Machine-learning estimates, not calculations

Task: estimate the ML-predicted r2SCAN+rVV10 result for I4/mmm Bi2O2Se(101) on P4/nmm SnO(001).
Answer: work per unit area to separate the interface into two free surfaces 0.3 J m⁻²

Q: What does ML-predicted r2SCAN+rVV10 give for cubic CeO2(110) deposited on hexagonal ZnO(11-20)?
A: The work per unit area to separate the interface into two free surfaces is 1.1 J m⁻².

Task: estimate the ML-predicted r2SCAN+rVV10 result for P41212 Ti5Si4(001) on P-3m1 Co2AlSi2(0001).
Answer: work per unit area to separate the interface into two free surfaces 3.4 J m⁻²

Task: estimate the ML-predicted r2SCAN+rVV10 result for orthorhombic YGe(001) deposited on orthorhombic CsS(101) (remark: this method failed a lab check: work of separation).
Answer: work per unit area to separate the interface into two free surfaces 1.2 J m⁻²

Q: What does ML-predicted r2SCAN+rVV10 give for Pm-3m FeCo(110) on P63/mmc Cd(0001)?
A: The work per unit area to separate the interface into two free surfaces is 2.2 J m⁻².

Task: estimate the ML-predicted r2SCAN+rVV10 result for cubic ScB12(110) deposited on orthorhombic ZrSi(001).
Answer: work per unit area to separate the interface into two free surfaces 3.3 J m⁻²

Q: What does ML-predicted r2SCAN+rVV10 give for cubic NiSi2(110) deposited on cubic InTe(111)?
A: The work per unit area to separate the interface into two free surfaces is 1.2 J m⁻².

Q: What does ML-predicted r2SCAN+rVV10 give for cubic Cu(110) deposited on hexagonal Hf(0001)?
A: The work per unit area to separate the interface into two free surfaces is 3.8 J m⁻².

Task: estimate the ML-predicted r2SCAN+rVV10 result for a Pb(111) coating on BaO-terminated BaZrO3(001) (cubic perovskite structure) (remark: this method failed a lab check: a work of adhesion's change between two substrates).
Answer: reversible work per unit area to separate the interface into two free surfaces 0.6 J m⁻²

Q: What does ML-predicted r2SCAN+rVV10 give for CuZn(110) on ZrO2(110) (polar orthorhombic hafnia structure) (remark: this method failed a lab check: a work of adhesion's change between two substrates)?
A: The reversible work per unit area to separate the interface into two free surfaces is 1.3 J m⁻².

Q: What does ML-predicted r2SCAN+rVV10 give for cubic ZrRu(110) deposited on monoclinic Ga2O3(100) (remark: this method failed a lab check: work of separation)?
A: The work per unit area to separate the interface into two free surfaces is 1.7 J m⁻².

Q: What does ML-predicted r2SCAN+rVV10 give for I-42d CuAlSe2(103) on I-42d AgGaS2(103)?
A: The work per unit area to separate the interface into two free surfaces is 1.7 J m⁻².

Q: What does ML-predicted r2SCAN+rVV10 give for a Ce(111) coating on LaScO3(001) (orthorhombic perovskite structure) (remark: this method failed a lab check: a work of adhesion's change between two substrates)?
A: The reversible work per unit area to separate the interface into two free surfaces is 1.7 J m⁻².

Task: estimate the ML-predicted r2SCAN+rVV10 result for hexagonal Ru(0001) deposited on tetragonal AlGaAs2(001) [zincblende (100)] (remark: this method failed a lab check: work of separation).
Answer: work per unit area to separate the interface into two free surfaces 2.4 J m⁻²

Task: estimate the ML-predicted r2SCAN+rVV10 result for tetragonal TaTe4(100) deposited on cubic Pt(110).
Answer: work per unit area to separate the interface into two free surfaces 2 J m⁻²

Q: What does ML-predicted r2SCAN+rVV10 give for cubic Nb3Ge(100) deposited on monoclinic Pt6Si5(001)?
A: The work per unit area to separate the interface into two free surfaces is 4 J m⁻².

Task: estimate the ML-predicted r2SCAN+rVV10 result for a Pt3Sn(111) coating on HfN(001) (rock salt structure) (remark: this method has passed no lab check, and failed one on pairs that react).
Answer: reversible work per unit area to separate the interface into two free surfaces 3.4 J m⁻²

Task: estimate the ML-predicted r2SCAN+rVV10 result for Pnna GeAsSe(001) on P41212 SiO2(001).
Answer: work per unit area to separate the interface into two free surfaces 0.2 J m⁻²

Q: What does ML-predicted r2SCAN+rVV10 give for hexagonal Cd(10-10) deposited on tetragonal TaO2(110)?
A: The work per unit area to separate the interface into two free surfaces is 1 J m⁻².

Task: estimate the ML-predicted r2SCAN+rVV10 result for a Ni(001) coating on SiO2(100) (rutile structure) (remark: this method failed a lab check: a work of adhesion's change between two substrates).
Answer: reversible work per unit area to separate the interface into two free surfaces 0.7 J m⁻²

Task: estimate the ML-predicted r2SCAN+rVV10 result for tetragonal GeO2(100) deposited on cubic CaTe(100).
Answer: work per unit area to separate the interface into two free surfaces 0.8 J m⁻²

Q: What does ML-predicted r2SCAN+rVV10 give for TaN(10-10) [P-6m2] deposited on monoclinic Ir4Si5(001)?
A: The work per unit area to separate the interface into two free surfaces is 2.4 J m⁻².

Q: What does ML-predicted r2SCAN+rVV10 give for cubic NdHg(110) deposited on cubic LaRh2(110)?
A: The work per unit area to separate the interface into two free surfaces is 2.9 J m⁻².

Task: estimate the ML-predicted r2SCAN+rVV10 result for hexagonal MoTe2(0001) deposited on cubic SnTe(111).
Answer: work per unit area to separate the interface into two free surfaces 0.3 J m⁻²

Task: estimate the ML-predicted r2SCAN+rVV10 result for orthorhombic Cr3C2(001) deposited on hexagonal Zr5Ge3(10-10).
Answer: work per unit area to separate the interface into two free surfaces 4.2 J m⁻²

Task: estimate the ML-predicted r2SCAN+rVV10 result for Im-3m Cr(111) on R-3m Ca2AsI(0001) (remark: this method failed a lab check: work of separation).
Answer: work per unit area to separate the interface into two free surfaces 0.5 J m⁻²

Q: What does ML-predicted r2SCAN+rVV10 give for Fm-3m Rh(111) on P4/mmm K2PtCl4(100) (remark: this method failed a lab check: work of separation)?
A: The work per unit area to separate the interface into two free surfaces is 0.5 J m⁻².

Task: estimate the ML-predicted r2SCAN+rVV10 result for Cd(0001) on Al-ended Ti3AlC2(0001) (312 MAX structure) (remark: this method has passed no lab check, and failed one on pairs that react).
Answer: reversible work per unit area to separate the interface into two free surfaces 1.5 J m⁻²

Q: What does ML-predicted r2SCAN+rVV10 give for hexagonal AlTi4N3(0001) deposited on hexagonal Re(10-10)?
A: The work per unit area to separate the interface into two free surfaces is 5.4 J m⁻².

Q: What does ML-predicted r2SCAN+rVV10 give for tetragonal Ga2AsP(001) [zincblende (100)] deposited on orthorhombic FeP2(101)?
A: The work per unit area to separate the interface into two free surfaces is 2 J m⁻².

Task: estimate the ML-predicted r2SCAN+rVV10 result for Pnma PdSi(011) on Fm-3m TbAs(100).
Answer: work per unit area to separate the interface into two free surfaces 1.4 J m⁻²

Task: estimate the ML-predicted r2SCAN+rVV10 result for P6/mmm TaB2(10-11) on P21/m TaSe3(001).
Answer: work per unit area to separate the interface into two free surfaces 0.9 J m⁻²